ML-r2SCAN meta-GGA predicts that LiYMgWN4 (space group Pc) has a m<sub>e</sub>* of 1.47 m0.

ML-r²SCAN+rVV10 predicts that Ag<sub>4</sub>SiTe<sub>5</sub> (space group I4, no. 79) has a predicted band gap E<sub>g</sub> of 0.00 eV.

ML-r²SCAN+rVV10 predicts that a bilayer of ZnI<sub>2</sub> (remark: this method failed a lab check) has a work of separation of 0.189 J/m².

ML-HSE06 hybrid DFT predicts that Hf on the Er site (Hf<sub>Er</sub>) in Er<sub>2</sub>O<sub>12</sub>W<sub>3</sub> (space group Pbcn, no. 60) (remark: further charges may be stable; 4f levels left out) has a charge-state transition level (+/0) referenced to the VBM of 5.14 eV.

ML-HSE06 hybrid DFT gives the (11-26) surface of BeTiN2 (space group R-3m) (from the bulk band edges) a VBM depth below vacuum of 5.41 eV.

ML-r²SCAN+rVV10 gives WSi<sub>2</sub>(101) with a Zn(0001) overlayer (remark: this method failed a lab check) a work of separation of 1.80 J/m².

ML-DFT (PBEsol) predicts that the (01-14) surface of Y17Hf6Zr2N22 (space group P-3m1) has a surface energy σ of 1.43 J/m².

ML-r2SCAN meta-GGA predicts that a (10-11)-oriented AuCTi<sub>2</sub>V surface (space group P-3m1, no. 164) has a work function φ of 3.55 eV.

ML-DFT (PBEsol) predicts that the (10-13) surface of tungsten diboride (WB<sub>2</sub>) (space group P6<sub>3</sub>/mmc, no. 194) has a surface energy σ of 3.15 J/m².

ML-r²SCAN+rVV10 gives amorphous 36.9ZrO<sub>2</sub>-32.4MgO-11.7Ga<sub>2</sub>O<sub>3</sub>-19SnO<sub>2</sub> (mol%) (remark: a learned potential made the glass) a modulus of elasticity of 128 GPa.

ML-r²SCAN+rVV10 with HSE06 band edges gives polar orthorhombic hafnia-type HfO<sub>2</sub>(210) with a Re(0001) overlayer an n-type SBH of 2.53 eV.

ML-r²SCAN+rVV10 gives CrGe<sub>2</sub>MoSSe<sub>5</sub> (space group P1, no. 1) (temperature: 300 K) a lattice contribution to thermal conductivity in the isotopically pure limit of 11.5 W/m·K.

ML-r²SCAN+rVV10 gives AgHC<sub>2</sub>O<sub>4</sub> (space group P2<sub>1</sub>/c, no. 14) (remark: without LO-TO splitting) a maximum zone-center phonon frequency (no LO-TO splitting) of 2759 1/cm.

ML-r²SCAN+rVV10 predicts that V<sub>2</sub>O<sub>5</sub>(001) [P2<sub>1</sub>/m] deposited on Si<sub>3</sub>Ge(110) [P-4m2] [diamond structure (100)] (remark: this method failed a lab check) has a work of separation of 2.14 J/m².

ML-r2SCAN meta-GGA gives the (110) surface of HfPtBi (space group F-43m) a surface energy σ of 0.67 J/m².

ML-r2SCAN meta-GGA predicts that Ba<sub>8</sub>Ga<sub>10</sub>O<sub>41</sub>Sc<sub>12</sub> (space group P-1, no. 2) has a m<sub>e</sub>* of 0.71 m0.

ML-r2SCAN meta-GGA gives the Cu<sub>3</sub>Zr/a-ZrO<sub>2</sub> interface (remark: a learned potential made the glass) an unrelaxed work of adhesion of 2.64 J/m².

ML-r2SCAN meta-GGA gives Fe<sub>3</sub>Ge<sub>4</sub>Ni (space group R3, no. 146) a bulk modulus B<sub>0</sub> of 123 GPa.

ML-r2SCAN meta-GGA predicts that HNTaTi (space group P4/mmm, no. 123) has a shear modulus μ of 122 GPa.

ML-r²SCAN+rVV10 gives Ir<sub>2</sub>P(100) [Fm-3m] deposited on MoS<sub>2</sub>(0001) [P6<sub>3</sub>/mmc] (remark: this method failed a lab check) a work of separation of 1.93 J/m².

ML-r²SCAN+rVV10 with HSE06 band edges predicts that P-4m2 Si3Ge(112) [diamond structure (110)] on Pnma P2Se3(100) has a hole barrier from Si<sub>3</sub>Ge into P<sub>2</sub>Se<sub>3</sub> of 0.49 eV.

ML-r²SCAN+rVV10 with HSE06 band edges gives I-42d CuGaS2(110) on I-42d ZnSnP2(101) a hole barrier from CuGaS<sub>2</sub> into ZnSnP<sub>2</sub> of -0.37 eV.

ML-r²SCAN+rVV10 gives Tl2VBrCl5 (space group Imm2) a predicted band gap E<sub>g</sub> of 0.56 eV.

ML-r²SCAN+rVV10 gives AsNaTa<sub>2</sub> (space group P-3m1, no. 164) a formation energy per atom of -0.30 eV atom⁻¹.